Learned estimates of DFT results (not first-principles results):

At the ML-DFT-r2SCAN level, NbB<sub>2</sub> on top of GaAs(100) shows an interfacial energy γ of 1.38 J/m^2.
At the ML-DFT-r2SCAN level, ZrGe<sub>2</sub> on top of InGaAs<sub>2</sub>(110) shows an interfacial energy γ of 0.48 J/m^2.
According to ML-DFT-r2SCAN, ZrNi<sub>2</sub>Ga on top of CdS(0001) has an interfacial energy γ of -0.76 J/m^2.
According to ML-DFT-r2SCAN, Nb<sub>3</sub>Au on top of O-terminated diamond(111) has an interfacial energy γ of -4.66 J/m^2.
At the ML-DFT-r2SCAN level, ZrOs<sub>2</sub> on top of 3C-SiC(100) shows an interfacial energy γ of 1.63 J/m^2.
At the ML-DFT-r2SCAN level, Zr<sub>3</sub>Au on top of AlN(000-1) shows an interfacial energy γ of 1.53 J/m^2.
At the ML-DFT-r2SCAN level, Zr<sub>3</sub>Au on top of AlGaSb<sub>2</sub>(001) shows an interfacial energy γ of -0.01 J/m^2.
According to ML-DFT-r2SCAN, Nb<sub>5</sub>Si<sub>3</sub> on top of 3C-SiC(110) has an interfacial energy γ of 2.61 J/m^2.
According to ML-DFT-r2SCAN, LaOs<sub>2</sub> on top of O-terminated diamond(110) has an interfacial energy γ of -2.02 J/m^2.
At the ML-DFT-r2SCAN level, HfGe<sub>2</sub> on top of GaN(000-1) shows an interfacial energy γ of 0.49 J/m^2.
At the ML-DFT-r2SCAN level, ScSi on top of InGaAs<sub>2</sub>(110) shows an interfacial energy γ of -0.16 J/m^2.
According to ML-DFT-r2SCAN, TaPt<sub>3</sub> on top of Ge(100) has an interfacial energy γ of 0.76 J/m^2.
At the ML-DFT-r2SCAN level, Sc2Sb on Si(110), with segregated P shows an interfacial energy γ of -0.17 J/m^2.
At the ML-DFT-r2SCAN level, RuSb on top of SiGe(110) shows an interfacial energy γ of 0.11 J/m^2.
At the ML-DFT-r2SCAN level, Lu3Si5 on AlGaAs2(001) shows an interfacial energy γ of 0.09 J/m^2.
At the ML-DFT-r2SCAN level, VRh3 on β-Ga2O3(100) shows an interfacial energy γ of 1.92 J/m^2.
At the ML-DFT-r2SCAN level, TaC on top of AlSb(001) shows an interfacial energy γ of 1.60 J/m^2.
At the ML-DFT-r2SCAN level, ScIn<sub>3</sub> on top of 6H-SiC(0001) shows an interfacial energy γ of 1.30 J/m^2.
According to ML-DFT-r2SCAN, V<sub>2</sub>C on top of CdSe(10-10) has an interfacial energy γ of 1.24 J/m^2.
At the ML-DFT-r2SCAN level, LaRu<sub>2</sub> on top of N-terminated diamond(100) shows an interfacial energy γ of 1.99 J/m^2.
At the ML-DFT-r2SCAN level, LaRu<sub>2</sub> on top of AlGaN<sub>2</sub>(0001) shows an interfacial energy γ of 0.39 J/m^2.
According to ML-DFT-r2SCAN, Nb<sub>3</sub>Au on top of GaAs(110) has an interfacial energy γ of 0.71 J/m^2.
At the ML-DFT-r2SCAN level, VB on top of Ga<sub>2</sub>AsSb(001) shows an interfacial energy γ of 2.12 J/m^2.
According to ML-DFT-r2SCAN, Nb<sub>4</sub>N<sub>5</sub> on top of InGaP<sub>2</sub>(001) has an interfacial energy γ of 1.47 J/m^2.